Rough figures, taken from calculations and perturbed at random

When the yttrium-aluminum pair (YZr–AlZr) in monoclinic ZrO$_{2}$ (P2$_{1}$/c) is calculated with approximate HSE (remark: the host may rearrange around Al_Zr–Y_Zr(0); the host may rearrange around Al_Zr(+1)), the binding energy of the complex (positive means attraction) for Al$_{\mathrm{Zr}}^{+1}$ + Y$_{\mathrm{Zr}}^{-1}$ ⇌ (Al$_{\mathrm{Zr}}$–Y$_{\mathrm{Zr}}$)$^{0}$ is 1.68 eV.

When As on Si's site next to P on Si's site in 4H-SiC (P63mc) is calculated with approximate HSE, the binding energy of the complex (positive means attraction) for Fermi level at the valence band maximum is -0.23 eV.